{"compound": "Si–Sb–S glass (13 at.% Si, 11 at.% Sb and 76 at.% S)", "method": "ML-r2SCAN+D3", "remark": "a learned potential made the glass", "formation energy [eV/atom]": -0.26}